Surrogate-model predictions

When R-3m Bi(0001) on Cmce Ga(001) is calculated with estimated r²SCAN+rVV10, the work of separation is 0.64 J/m^2.